Approximate values: calculated results with some random noise added.

Property: energy barrier for migration within the (0 0 1) plane; system: Ge migration by the interstitial mechanism in La2O3 (P-3m1, hexagonal, charge 0) (remark: The lowest form's or the saddle's largest moves, in the smaller cell and then in HSE06, add up to over 0.8 Å, so HSE06's value is less sure); approximate HSE06 value: about 0.76 eV.
Checked the approximate r2SCAN [0 0 1] migration barrier for migration of the sulfur interstitial in zircon-type ZrSiO4 (charge state +2) and got about 1.7 eV.
If approximate r2SCAN is used for migration of the hydrogen interstitial in zincblende indium(III) phosphide (charge state +1), the resulting three-dimensional migration energy is 1.4 eV.
For migration of the tungsten interstitial in anatase titania (charge state +6) (remark: In r2SCAN a form with the displaced host atom further from the guest, or the host further rearranged, lies up to 0.5 eV below the lowest compact form), the approximate HSE06 three-dimensional migration energy is about 2.46 eV.
According to approximate HSE06, the three-dimensional migration energy for Hf migration by the interstitial mechanism in LaAlO3 (R-3c, rhombohedral, charge +2, unpaired electrons: 2) (remark: In HSE06 the form with 0 unpaired electrons is 0.05 eV lower, and its own barrier is 2.66 eV) equals 2.33 eV.
Approximate HSE06 | migration of the nitrogen interstitial in bulk 2H-tungsten(IV) selenide (charge state -1) | energy barrier for migration within the (0 0 1) plane | 2.65 eV
At the approximate r2SCAN level, the three-dimensional migration energy for migration of the chlorine interstitial in wurtzite aluminium nitride (charge state +1) is about 1.7 eV.
For reference, the approximate r2SCAN three-dimensional migration energy for V_{Al}-mediated Nb_{Al} diffusion in fcc aluminium is about 2.1 eV.
If you need the energy barrier for migration within the (0 0 1) plane for Cl migration by the vacancy mechanism in La2O3 (P-3m1, hexagonal, on O's site, paired with a vacancy of O, charge +3) (remark: The guest and the vacancy have formal charges of one sign, so they may repel, and be kept together only by the definition; In r2SCAN a form with the empty site further from the guest, or the host further rearranged, lies up to 0.2 eV below the lowest compact form), approximate r2SCAN gives 0.94 eV.
Within approximate r2SCAN, the energy barrier for migration within the (0 0 1) plane for migration of the bromine interstitial in tetragonal stannous oxide (charge state +1) comes to about 0.6 eV.
Property: three-dimensional migration energy; system: V_{Ag}-mediated Mg_{Ag} diffusion in fcc elemental silver; approximate r2SCAN value: about 0.80 eV.
